Rough figures, taken from calculations and perturbed at random

We ran approximate DFT-HSE06 on a defect pair of tantalum on the zirconium site and the oxygen vacancy (TaZr–VO) in monoclinic ZrO2 and found that its charge-state transition level (+1/0) referenced to the VBM is 3.68 eV.

We ran approximate DFT-HSE06 on a defect pair of carbon on the oxygen site and a copper interstitial defect (C_O–Cu_i) in alpha-Al2O3 (R-3c) (remark: C_O–Cu_i(+7) may not be converged; C_O–Cu_i(+5) can rearrange into a lower defect; C_O–Cu_i(+5) may not be converged; the host may rearrange around C_O–Cu_i(+5); the host may rearrange around C_O–Cu_i(+7); a level of C_O–Cu_i may be missing) and found that its charge-state transition level (+7/+5) referenced to the VBM is 1.15 eV.

We ran approximate DFT-HSE06 on a defect pair of tin on the gallium site and titanium on the gallium site (SnGa–TiGa) in β-Ga2O3 and found that its charge-state transition level (+2/+1) referenced to the VBM is 3.47 eV.

We ran approximate DFT-HSE06 on a defect pair of indium on the hafnium site and the oxygen vacancy (InHf–VO) in baddeleyite-type HfO2 and found that its charge-state transition level (+1/−1) referenced to the VBM is 3.59 eV.